Properties predicted by machine learning for real and hypothetical materials:

Formula	Space group	Case	Method	Remark	Result
LiTa3O8(110) contacted by Ni2Si(001)	-	-	ML-r2SCAN+rVV10 with HSE06 band edges	this method failed a lab check	barrier height ΦBn 0.51 eV
CdS(10-10) covered by Ta5B6	-	-	ML-r2SCAN with HSE06 band edges	this method failed a lab check	barrier height ΦBn 0.18 eV
PtO2(210) [Pca21] contacted by TiAl(101)	-	-	ML-r2SCAN+rVV10 with HSE06 band edges	this method failed a lab check	barrier height ΦBn 1.05 eV
BeZnSi2As4	I-4	C on As's site	ML-HSE	further charges may be stable	trap level Et − Ev (0/-) 0.04 eV
monoclinic F6In4MgO18Ta6	P21/c	-	ML-r²SCAN	-	modulus of elasticity in shear 67 GPa
orthorhombic GdMo2O8Rb	Pbcn	lithium at the gadolinium position	ML-DD-RSH-CAM	further charges may be stable	trap level Et − Ev (0/-) 2.85 eV
monoclinic CaNa3O5Th	C2/m	-	ML-HSE	-	estimated bandgap 4.64 eV
GaP(001) covered by NbPt2	-	-	ML-r2SCAN with HSE06 band edges	this method failed a lab check	barrier height ΦBn 1.19 eV
monoclinic Hf2Ir6RuY3	P2/c	-	ML-r²SCAN	-	estimated bandgap 0.00 eV
TaAs(001) deposited on CoSi2(111)	-	-	ML-r2SCAN+rVV10	this method failed a lab check	ideal work of separation 4.27 J/m^2
amorphous Si42La36Hf22 oxynitride with 62% N	-	-	ML-r2SCAN+rVV10	a learned potential made the glass	Young's modulus E 116 GPa
Pu3Mg4Si4	Immm	-	ML-r²SCAN	-	estimated bandgap 0.00 eV
amorphous Ge19Si21Sb20Se40	-	-	ML-r2SCAN+D3	a learned potential made the glass	energy of formation (E_form) -0.09 eV atom⁻¹
KIrS2	Pmna	-	ML-r²SCAN	-	mh* 1.13 m_e
rhombohedral As4Ga2Mg3	R3	-	ML-r²SCAN	-	electron effective mass m* 0.117 m_e
hexagonal As3Pd4Sn9	P-6m2	-	ML-r²SCAN	-	modulus of elasticity in shear 27.4 GPa
monolayer ZrS3 in contact with Pd(111)	-	-	ML-r2SCAN+rVV10 with HSE06 band edges	this method failed a lab check	barrier height ΦBn 0.43 eV
orthorhombic ordered Cs0.25Rb0.75SrAs	Fddd	-	ML-r2SCAN+rVV10	without LO-TO splitting	highest-frequency Γ mode without LO–TO splitting 177 1/cm
triclinic GdLi2P2S4Zr3	P-1	-	ML-r²SCAN	-	plasma frequency ωp 3.31 eV
trigonal MoNd2O6	P-3m1	-	ML-r²SCAN	4f levels left out	estimated bandgap 2.40 eV
Fe2MoS4	I-42m	-	ML-r2SCANh	-	estimated bandgap 1.12 eV
rhombohedral CoCr2Lu (10-11) surface	R-3m	-	ML-r²SCAN	-	E_surf 1.80 J/m^2
Cu2ZnSiTe2S2	C2	Na on Zn's site	ML-r2SCAN with HSE06 band edges	further charges may be stable	trap level Et − Ev (0/-) 0.06 eV
monoclinic Ge15O32Pd	C2	-	ML-r2SCAN+rVV10	-	bulk modulus 239 GPa
Ti2CrSi6	P6222	(30-31) surface	ML-RPBE	-	DFT-RPBE adsorption energy E_ads of N -1.05 eV
triclinic ordered Na0.25Li0.75PaO3	P1	-	ML-r²SCAN	-	optical permittivity ε_opt 4.29
amorphous B53Ni47 oxide	-	-	ML-r2SCAN+rVV10	a learned potential made the glass	formation energy relative to the pure elements -2.13 eV atom⁻¹
interface between Ir(111) and Al2SiO5(101)	-	-	ML-r2SCAN+rVV10 with HSE06 band edges	-	barrier height ΦBn 3.40 eV
KErTe2(10-14)/CdCN2(01-12) heterojunction	-	-	ML-r2SCAN+rVV10 with HSE06 band edges	4f levels left out	valence band offset ΔEv (positive if lower in the substrate) 1.43 eV
C15H17N5S2	P-1	-	ML-HSE	-	optical permittivity ε_opt 3.08
tetragonal Co7Ga3	P4/mmm	-	ML-GGA-PBEsol	-	intrinsic resistivity at 300 K 13.3 micro-ohm cm
F-43m InSb(100) on I4/mcm Ta2Ni(110)	-	-	ML-r2SCAN+rVV10	this method failed a lab check	ideal work of separation 3.16 J/m^2